Calculated results with some random noise added

1. o-HfO2 in Pca21, no. 29, F-vacancy pair (F_O–V_O): approximate HSE06 binding energy (positive if they attract) (F_O(+1) + v_O(-2) → F_O–v_O(-1)) 0.97 eV